{"compound": "Ba2AuCuBi2", "space_group": "P-6m2", "method": "ML-r²SCAN+rVV10", "permittivity at 633 nm (ε1)": 12.6}